Rough figures, taken from calculations and perturbed at random

[approximate HSE06] β-Ga2O3, one N atom in place of a host O atom with one Zr atom in place of a host Ga atom as its nearest neighbour: thermodynamic charge transition level (+1/0) from the valence band = 1.7 eV
[approximate HSE06] HfSiO4 in I41/amd, La_Hf-V_O complex: ε(-2/-3) above the valence band maximum = 7.42 eV
[approximate HSE06] wurtzite GaN in P63mc, Sc on Ga's site next to interstitial H: energy of the +1/-1 transition above the valence band top = 3.11 eV
[approximate HSE06] rutile TiO2 in P42/mnm, Al-on-Ti substitution next to the O vacancy (remark: sensitive to the host's soft mode): +1/0 charge-state transition energy above the VBM = 3.33 eV
[approximate HSE06] 2H-MoS2 in P63/mmc, nearest-neighbor pair of a Ta_Mo substitution and N on the S site: ε(-1/-2) above the valence band maximum = 0.59 eV
[approximate HSE06] germanium, complex of S replacing a Ge atom and a F_i interstitial: energy of the +1/-1 transition above the valence band top = 0.02 eV
[approximate HSE06] wurtzite AlN in P63mc, H_i interstitial beside titanium in place of one aluminum atom: thermodynamic 0/-1 level above the valence band = 3.72 eV
[approximate HSE06] HfZrO4 in Pc, W on Hf's site next to interstitial H, an ordered alloy (remark: some electrons of W_Hf–H_i(-3) may be the host's own; some electrons of W_Hf–H_i(-5) may be the host's own; W_Hf–H_i(-5) may not be converged; the host may rearrange around W_Hf–H_i(-5)): -3/-5 level relative to the VBM = 5.26 eV
[approximate HSE06] diamond cubic Si, 1NN complex of a single Cl interstitial with a single C atom replacing Si (remark: the host may rearrange around C_Si–Cl_i(0)): thermodynamic charge transition level (0/-1) from the valence band = 1.03 eV
[approximate HSE06] α-quartz SiO2, Zr-on-Si substitution and a single S atom replacing O side by side: transition level above valence band (+1/0) = 2.32 eV
[approximate HSE06] cubic diamond (C), nearest-neighbour configuration of a single P atom replacing C and a single P atom replacing C (remark: P_C–P_C(0) has rearranged away from the named sites; the host may rearrange around P_C–P_C(0)): ε(+2/0) − E_V = 2.86 eV
[approximate HSE06] zinc-blende ZnSe in F-43m, Cl_Se-H_i complex (remark: Cl_Se–H_i(+2) is lower with its parts further apart): (+2/0) level measured from the valence band maximum = 1.7 eV